# Neural-network predictions for real and hypothetical materials (not first-principles results)

According to ML-DFT (r2SCAN), LaZn3Ga2Ge2Bi2 (space group #174) has an average acoustic velocity of 2.00 km s⁻¹.
At the ML-r2SCAN+rVV10 level, Cu2MoSe4 (space group Amm2) shows an average acoustic velocity of 1.96 km s⁻¹.
At the ML-DFT (r2SCAN) level, Mg4Y3 (space group #139) shows an average acoustic velocity of 3.15 km s⁻¹.
According to ML-DFT (r2SCAN), Sr6CoC2N7 (space group #18) has an average acoustic velocity of 2.90 km s⁻¹.
According to ML-DFT (r2SCAN), Ag4Mn (space group #71) has an average acoustic velocity of 2.14 km s⁻¹.
At the ML-DFT (r2SCAN) level, MgTiPtCu (space group F-43m) shows an average acoustic velocity of 2.65 km s⁻¹.
At the ML-DFT (r2SCAN) level, Cr3CoAs4 (space group P2/m) shows an average acoustic velocity of 3.45 km s⁻¹.
According to ML-DFT (r2SCAN), Au4TiMg3 (space group #123) has an average acoustic velocity of 2.13 km s⁻¹.